Estimated by a model fitted to DFT

compound, space group, system, theory, result
germanium, -, N occupying one Ge site adjacent to Be at an interstitial site, ML-HSE06, binding energy (positive if they attract) (N_Ge(-1) + Be_i(+2) → N_Ge–Be_i(+1)) 2.26 eV
alpha-Al2O3, R-3c, nearest-neighbour configuration of one Ti atom in place of a host Al atom and the Cu interstitial, estimated HSE06, binding energy evaluated at the conduction band's bottom 0.59 eV
monoclinic HfO2, P21/c, Ba on Hf's site next to interstitial Fe, ML-estimated HSE06, energy released by the reaction Ba_Hf(-2) + Fe_i(+1) → Ba_Hf–Fe_i(-1) 0.87 eV
wurtzite GaN, -, nearest-neighbor pair of a Cu atom at an interstitial site and In replacing a Ga atom, surrogate HSE06, reaction energy gain for In_Ga(0) + Cu_i(-1) → In_Ga–Cu_i(-1) 0.18 eV
c-In2O3, -, nearest-neighbor pair of Sc replacing an In atom and an Al_In substitution, ML-estimated HSE06, binding energy (Fermi level at the conduction band's bottom) -0.02 eV
hexagonal La2O3, P-3m1, Ga at a site normally held by La as a nearest neighbour of one Zr atom in place of a host La atom, ML-HSE06, energy released by the reaction Ga_La(-2) + Zr_La(+1) → Ga_La–Zr_La(-1) 0.49 eV
diamond cubic Si, -, Ag_Si-Se_Si pair, ML-estimated HSE06, binding energy of the neutral pair 2.24 eV
HfZrO4, Pc, "Ga atom occupying a Zr site next to an O_i interstitial, an ordered alloy", surrogate HSE06, pair binding energy (Ga_Zr(-1) + O_i(0) → Ga_Zr–O_i(-1)) 0.42 eV
monoclinic ZrO2, -, nearest-neighbor pair of substitutional Ba on the Zr sublattice and B replacing a Zr atom, ML-estimated HSE06, binding energy (positive if they attract) (B_Zr(-1) + Ba_Zr(-2) → B_Zr–Ba_Zr(-3)) 0.89 eV
zinc-blende InP, -, Li-on-In substitution paired with a single Be interstitial at nearest-neighbour distance, ML-HSE06, complex binding energy with E_F at the conduction band's bottom 2.11 eV
rutile SnO2, -, C atom occupying an O site next to Mn on the Sn site, surrogate HSE06, energy gain upon C_O(+6) + Mn_Sn(0) → C_O–Mn_Sn(+6) 1.31 eV
β-Ga2O3, -, interstitial Co next to interstitial Ga, estimated HSE06, binding energy (positive if they attract) (Co_i(+1) + Ga_i(+3) → Co_i–Ga_i(+4)) -0.97 eV
zinc-blende GaAs, F-43m, S occupying one As site as a nearest neighbour of P occupying one Ga site, surrogate HSE06, binding energy of the complex formed via P_Ga(0) + S_As(+1) → P_Ga–S_As(+1) 0.84 eV
zinc-blende ZnS, F-43m, Ag on Zn's site next to interstitial Cl, estimated HSE06, E_B (neutral) 1.28 eV
α-quartz SiO2, -, As on O's site next to Mg on Si's site, estimated HSE06, binding energy (positive if they attract) (between neutral defects) 5.26 eV
"crystalline InGaZnO4, with Ga and Zn ordered in rows", -, Y_Zn substitution next to a fluorine interstitial, ML-estimated HSE06, equilibrium binding energy at the valence band's top 0.1 eV
bixbyite Y2O3, -, Ag_Y-V_Y complex, surrogate HSE06, fixed-charge binding energy for Ag_Y(-1) + v_Y(0) → Ag_Y–v_Y(-1) 1.22 eV
4H-SiC, -, Au at a site normally held by Si immediately neighbouring Cl on the C sublattice, estimated HSE06, pair binding energy (Au_Si(-2) + Cl_C(0) → Au_Si–Cl_C(-2)) 3.45 eV
zinc-blende SiGe, F-43m, "Sn_Si-V_Ge complex, an ordered alloy", ML-HSE06, binding energy evaluated at the conduction band's bottom 1.24 eV
2H-AlN, -, vanadium interstitial next to the C interstitial, ML-HSE06, binding energy (positive if they attract) (C_i(0) + vanadium_i(+1) → C_i–vanadium_i(+1)) 2.72 eV
sinoite (Si2N2O), -, gallium in place of one silicon atom beside a barium atom occupying a silicon site, ML-HSE06, binding energy (attraction positive) for Ba_Si(+1) + Ga_Si(-1) → Ba_Si–Ga_Si(0) 1.03 eV
rock-salt MgO, -, Cd on Mg's site next to a vacancy of O, ML-HSE06, E_B (neutral) 1.17 eV